# Properties predicted by machine learning for real and hypothetical materials (not simulated directly)

ML-r2SCAN+rVV10 run on non-crystalline 76.5SiO2–13.6La2O3–9.9Al2O3 (mol%) (remark: a learned potential made the glass) finished: formation energy = -3.2 eV/atom
ML-HSE run on BaPbS2 (Amm2) finished: predicted band gap = 2.0 eV
ML-r²SCAN run on TaCoB (Pnma), (112) surface finished: work function = 4.6 eV
ML-r2SCAN+U run on Rb2SiO4 (No. 139), neutral oxygen-site vacancy (VO), O-rich chemical potentials finished: formation energy = 0.4 eV
ML-r2SCAN+rVV10 run on amorphous Ga83Si17 oxide (remark: a learned potential made the glass) finished: density = 4.6 g/cm³
ML-r2SCAN+rVV10 run on monolayer PtSe2 on Y(10-10) finished: unrelaxed work of separation = 4.3 J/m²
ML-r2SCAN+rVV10 with HSE06 band edges run on P-4m2 InGaSb2(112) [zincblende (110)] on P21/c La2Si2O7(011) finished: valence offset (film less substrate) = 2.8 eV
ML-r2SCAN with HSE06 band edges run on Bi7Ta3O18 (P1), W on Ta's site, in the growth that favours it most (remark: further charges may be stable) finished: formation energy with Fermi level in mid gap = 0.3 eV
ML-r2SCAN and HSE06 run on Na4CaSc(PO4)3 (No. 161) finished: electronic permittivity = 2.5
ML-r2SCAN+U run on Gd2Y4Ni3O12(110) slab (No. 2), from the bulk band edges finished: ionization energy = 4.7 eV
ML-r2SCAN with hybrid band edges run on a-Si0.7Sc0.3O1.59N0.18 deposited on Ga2AsP (remark: a learned potential made the glass; this method failed a lab check) finished: electron barrier = 2.7 eV
ML-HSE run on AgCr3O4 (No. 84) finished: electronic permittivity = 5.9
ML-r²SCAN run on Hf8V25Si15 (No. 97), neutral vanadium-site vacancy (v_V), V-rich chemical potentials finished: formation energy = 0.9 eV
ML-r2SCAN+rVV10 run on film of Ga(010) on TiSi2(010) (C49 type) (remark: this method failed a lab check) finished: work of separation = 2.1 J/m²
ML-HSE run on C18H6F6Ag2O4 (No. 14), oxygen-site vacancy (VO) (remark: further charges may be stable) finished: transition level above valence band (0/-1) = 2.7 eV
an ML model of the study of a defect (r2SCAN, against HSE06's band edges) run on C4H3N5 (No. 14), silicon substitutional on nitrogen (SiN) (remark: further charges may be stable) finished: defect's formation energy in mid-gap, under the growth that favours it = 5.2 eV
ML-r2SCAN+rVV10 run on Fm-3m Ag(110) on Pm-3m NbRh3(111) (remark: this method failed a lab check) finished: work of separation = 2.9 J/m²
ML-r2SCAN+rVV10 run on La3Co2Te6Br5 (No. 1) finished: plasma frequency = 1.5 eV
ML-r²SCAN run on Na2CdGeS4 (No. 31) finished: mean electron effective mass = 0.3 m_e
ML-r2SCAN+rVV10 run on single-layer arsenene on a HfN(100) electrode finished: unrelaxed work of separation = 1.7 J/m²
ML-r²SCAN run on YScCTe(10-12) slab (No. 186) finished: adsorption energy of H by r2SCAN = -1.1 eV
ML-r2SCAN+rVV10 with HSE06 band edges run on P63/mmc Hf(0001) on F-43m BAs(111)A, fit 3 (remark: this method failed a lab check) finished: electron barrier = 0.9 eV
ML-r2SCAN+U run on Ca2V3O9 (Cc) finished: predicted band gap = 1.4 eV
ML-r²SCAN run on TaRu on SiGe(110) finished: interface energy = 0.1 J/m²
ML-r²SCAN run on MgFeGa2 (P4/mmm) finished: bulk modulus = 82 GPa
ML-r2SCAN with HSE06's shift run on amorphous Ge14Si6Te61S19 (remark: a learned potential made the glass; this method failed a lab check) finished: predicted Tauc gap = 0.7 eV
ML-r²SCAN run on non-crystalline 25.2Sc2O3–47.3SiO2–17.6Al2O3–9.9Y2O3 (mol%) (remark: a learned potential made the glass) finished: predicted gap with tail states = 4.3 eV
ML-r2SCAN+rVV10 run on Cu(001) on Mo2C(110) (ζ-Fe2N structure) (remark: this method failed a lab check) finished: work of separation = 3.5 J/m²
ML-r2SCAN+rVV10 with HSE06 band edges run on R32 Ni3Se2(11-20)/Pca21 HfO2(110), fit 2 (remark: this method failed a lab check) finished: electron barrier = 2.5 eV
ML-r2SCAN+rVV10 run on Rb3N2F9 (P321), (0001) surface finished: ionization energy = 6.6 eV
ML-DD-RSH-CAM run on Cs2BaTiS5 (No. 4), barium-site vacancy (VBa) (remark: further charges may be stable) finished: transition level above valence band (0/-1) = 1.2 eV
ML-r²SCAN run on Ba2Nd2O5(100) slab (No. 64) (remark: 4f levels left out) finished: ionization energy = 3.2 eV